Surrogate-model predictions

film of hexagonal tantalum diboride (10-11) on antifluorite sodium telluride (111) by surrogate r2SCAN+rVV10 (remark: this method failed a lab check: work of separation) -> work of separation 0.67 J/m²
Im-3m Ta(110) on F-43m ZnSe(111)B by surrogate r2SCAN+rVV10 (remark: this method failed a lab check: work of separation) -> work of separation 2.42 J/m²
film of hexagonal tungsten diselenide (0001) on orthorhombic lanthanum indate (100) by surrogate r2SCAN+rVV10 -> work of separation 0.43 J/m²
film of fcc rhodium (110) on rhombohedral cadmium chloride (0001) by surrogate r2SCAN+rVV10 (remark: this method failed a lab check: work of separation) -> work of separation 0.54 J/m²
Fd-3m C(100) on I-42m NiSi3P4(100) by surrogate r2SCAN+rVV10 -> work of separation 2.02 J/m²
film of silica (001) (P4<sub>1</sub>2<sub>1</sub>2) on cubic argon (110) by surrogate r2SCAN+rVV10 -> work of separation 0.11 J/m²
film of hexagonal terbium (10-11) on hexagonal lanthanum (0001) by surrogate r2SCAN+rVV10 -> work of separation 1.94 J/m²
film of orthorhombic yttrium monosilicide (010) on CsCl-type SmRh (111) by surrogate r2SCAN+rVV10 -> work of separation 2.79 J/m²